| crystal | space group | functional | result |
|---|---|---|---|
| Sr2Pt4InBi3 | I4/mmm | ML-r2SCAN+rVV10 | interband part of Im ε(ω) at a photon energy of 0.5 eV 63 |
| TiAuC | P-3m1 | ML-r2SCAN | theoretical density 10.9 g/cm^3 |
| SbRuF6 | R-3, #148 | ML-r2SCAN | μ0M 0.087 T |
| Fe2Sr2BaO6 | Pc, #7 | ML-r2SCAN shifted to the HSE06 gap | refractive index at a wavelength of 589 nm 2.07 |